CoTiZn [Cmcm] | ML-r2SCAN | plasma frequency ω_p: 3.9 eV
AgCu₂In₂Tb [P3̄m1] | ML-r2SCAN | bulk resistivity at room temperature: 17 μΩ·cm
Ca2ZnN2 [I4/mmm], (101) surface, from the bulk band edges | ML-HSE06 | IP: 2.4 eV
Ca3Zn2O5 [Cmc21], (110) surface | ML-r2SCAN | surface energy per unit area: 1.0 J/m^2